Estimates, from a fitted model

# ML-estimated Youngs modulus [GPa]
AgSe2 | 42.8
Ti0.36Ta0.43Cr0.063V0.147C | 490
LuYCu2 (Fm-3m) | 94
ZrCuAsC (Fm-3m) | 185
MgNi | 102
As2Er2K2Se9 | 31.1
Zn0.144Co1.656O | 157
BaNiSb3 | 76
Sc1.35Yb0.65Si2O7 | 204
Hf2Zr3In2O3 | 170
Tm11Ni4In9 | 101
Cr3B2P5O20 | 119
Fe2WB4 | 425